Machine-learning estimates, not calculations

surrogate HSE06 gives a tin atom occupying a silicon lattice site paired with an oxygen vacancy in N2OSi2 in Cmc21 an E_b (energy released on pairing) for Sn_{Si}^{-} + V_{O}^{0} ⇌ (Sn_{Si}–V_{O})^{-} of 2.45 eV.
ML-predicted HSE06 predicts that a nitrogen atom occupying an oxygen lattice site paired with a nitrogen interstitial defect in HfO2 in Pca21 has an E_b (energy released on pairing) for N_{O}^{-} + N_{i}^{-} ⇌ (N_{O}–N_{i})^{2-} of -0.03 eV.
ML-HSE06 predicts that a germanium atom occupying a carbon lattice site paired with a scandium atom occupying a silicon lattice site in 4H-CSi in P63mc has an E_b (energy released on pairing) for neutral defects of 0.53 eV.
ML-predicted HSE06 predicts that a copper atom occupying a hafnium lattice site paired with a hafnium-on-zirconium antisite in HfO4Zr in Pc (atomically ordered alloy) has an E_b (energy released on pairing) for Fermi level at the host's own trapped hole's level of 0.25 eV.
ML-predicted HSE06 gives an aluminum atom occupying an indium lattice site paired with an oxygen atom occupying a phosphorus lattice site in zinc-blende InP in F-43m an E_b (energy released on pairing) for E_F at the VBM of 0.28 eV.
ML-HSE06 predicts that a chromium interstitial defect paired with a fluorine interstitial defect in bixbyite In2O3 in Ia-3 has an E_b (energy released on pairing) for Fermi level at the host's own trapped hole's level of 0.3 eV.
ML-predicted HSE06 predicts that Sc on Ge's site next to interstitial Cu in rutile GeO2 in P42/mnm has an E_b (energy released on pairing) for Sc_{Ge}^{-} + Cu_{i}^{2+} ⇌ (Sc_{Ge}–Cu_{i})^{+} of 1.19 eV.
ML-estimated HSE06 predicts that an iodine atom occupying an oxygen lattice site paired with an oxygen vacancy in rhombohedral AlLaO3 in R-3c has an E_b (energy released on pairing) for I_{O}^{+} + V_{O}^{0} ⇌ (I_{O}–V_{O})^{+} of 0.72 eV.
ML-predicted HSE06 gives a nitrogen substitutional paired with a tellurium substitutional in diamond-cubic Ge an E_b (energy released on pairing) for N_{Ge}^{-} + Te_{Ge}^{2+} ⇌ (N_{Ge}–Te_{Ge})^{+} of 1.77 eV.
ML-estimated HSE06 gives interstitial Ga next to interstitial Mn in wurtzite GaN in P63mc an E_b (energy released on pairing) for E_F at the CBM of 1.23 eV.
surrogate HSE06 predicts that a gallium atom occupying a silicon lattice site paired with an iron interstitial defect in beta-N4Si3 has an E_b (energy released on pairing) for Ga_{Si}^{-} + Fe_{i}^{2+} ⇌ (Ga_{Si}–Fe_{i})^{+} of 1.65 eV.
ML-estimated HSE06 predicts that Lu on Ga's site next to Ti on Ga's site in zinc-blende GaAs in F-43m has an E_b (energy released on pairing) for E_F at the VBM of 0.08 eV.
estimated HSE06 predicts that a titanium atom occupying a magnesium lattice site paired with a carbon interstitial defect in rock-salt MgO has an E_b (energy released on pairing) for Ti_{Mg}^{0} + C_{i}^{-} ⇌ (Ti_{Mg}–C_{i})^{-} of 1.87 eV.
ML-estimated HSE06 gives a vacancy of O next to interstitial K in α-quartz SiO2 in P3221 an E_b (energy released on pairing) for V_{O}^{0} + K_{i}^{+} ⇌ (V_{O}–K_{i})^{+} of 0.15 eV.
ML-predicted HSE06 gives a palladium substitutional paired with a palladium substitutional in Si-I an E_b (energy released on pairing) for Pd_{Si}^{-} + Pd_{Si}^{0} ⇌ (Pd_{Si}–Pd_{Si})^{-} of 1.25 eV.
ML-predicted HSE06 predicts that a bromine atom occupying a tellurium lattice site paired with a phosphorus atom occupying a cadmium lattice site in zinc-blende CdTe has an E_b (energy released on pairing) for Br_{Te}^{+} + P_{Cd}^{-} ⇌ (Br_{Te}–P_{Cd})^{0} of 0.85 eV.
surrogate HSE06 predicts that F on Sb's site next to F on Sb's site in zinc-blende GaSb in F-43m has an E_b (energy released on pairing) for F_{Sb}^{0} + F_{Sb}^{0} ⇌ (F_{Sb}–F_{Sb})^{0} of 1.16 eV.
ML-estimated HSE06 predicts that a beryllium atom occupying a gallium lattice site paired with a nitrogen atom occupying an oxygen lattice site in GaInO4Zn in P2/m (atomically ordered alloy) has an E_b (energy released on pairing) for Be_{Ga}^{-} + N_{O}^{0} ⇌ (Be_{Ga}–N_{O})^{-} of -0.06 eV.
ML-HSE06 gives a chlorine atom occupying an oxygen lattice site paired with a nitrogen atom occupying an oxygen lattice site in alpha-OSn an E_b (energy released on pairing) for neutral defects of 0.96 eV.
ML-HSE06 predicts that Mg on Sc's site next to Ta on Sc's site in cubic Sc2O3 in Ia-3 has an E_b (energy released on pairing) for neutral defects of 4.4 eV.
estimated HSE06 predicts that a titanium atom occupying an aluminum lattice site paired with a manganese interstitial defect in 2H-AlN has an E_b (energy released on pairing) for Ti_{Al}^{-} + Mn_{i}^{0} ⇌ (Ti_{Al}–Mn_{i})^{-} of 1.01 eV.
ML-HSE06 gives a silver atom occupying a zinc lattice site paired with a tellurium atom occupying an oxygen lattice site in wurtzite OZn an E_b (energy released on pairing) for neutral defects of 0.77 eV.
ML-estimated HSE06 gives a magnesium atom occupying a strontium lattice site paired with a vanadium interstitial defect in tetragonal O3SrTi an E_b (energy released on pairing) for E_F at the CBM of 0.4 eV.
ML-predicted HSE06 gives a scandium atom occupying a boron lattice site paired with an arsenic vacancy in cubic AsB in F-43m an E_b (energy released on pairing) for E_F at the CBM of 1.95 eV.
estimated HSE06 gives a lithium atom occupying a gallium lattice site paired with a potassium interstitial defect in β-Ga2O3 an E_b (energy released on pairing) for Li_{Ga}^{0} + K_{i}^{+} ⇌ (Li_{Ga}–K_{i})^{+} of 0.9 eV.
ML-predicted HSE06 predicts that a nitrogen substitutional paired with a manganese interstitial defect in C in Fd-3m has an E_b (energy released on pairing) for N_{C}^{0} + Mn_{i}^{0} ⇌ (N_{C}–Mn_{i})^{0} of 3.78 eV.
ML-HSE06 gives a barium atom occupying a zirconium lattice site paired with a phosphorus atom occupying a silicon lattice site in zircon-type O4SiZr an E_b (energy released on pairing) for Ba_{Zr}^{0} + P_{Si}^{+} ⇌ (Ba_{Zr}–P_{Si})^{+} of 0.38 eV.
ML-estimated HSE06 predicts that an arsenic atom occupying a copper lattice site paired with a sodium interstitial defect in cuprite Cu2O has an E_b (energy released on pairing) for As_{Cu}^{0} + Na_{i}^{+} ⇌ (As_{Cu}–Na_{i})^{+} of 0.19 eV.
ML-estimated HSE06 predicts that a vacancy of Si next to interstitial C in zinc-blende SiGe in F-43m (an ordered alloy) has an E_b (energy released on pairing) for V_{Si}^{0} + C_{i}^{+} ⇌ (V_{Si}–C_{i})^{+} of 2.42 eV.
ML-HSE06 gives a barium atom occupying a hafnium lattice site paired with a hydrogen interstitial defect in hafnon (HfO4Si) an E_b (energy released on pairing) for Ba_{Hf}^{2-} + H_{i}^{+} ⇌ (Ba_{Hf}–H_{i})^{-} of 1.29 eV.
surrogate HSE06 predicts that a lanthanum atom occupying an aluminum lattice site paired with an oxygen vacancy in θ-Al2O3 has an E_b (energy released on pairing) for La_{Al}^{0} + V_{O}^{2+} ⇌ (La_{Al}–V_{O})^{2+} of 1.79 eV.
estimated HSE06 gives a carbon atom occupying an oxygen lattice site paired with an oxygen interstitial in baddeleyite (O2Zr) an E_b (energy released on pairing) for C_{O}^{2+} + O_{i}^{2-} ⇌ (C_{O}–O_{i})^{0} of 2.96 eV.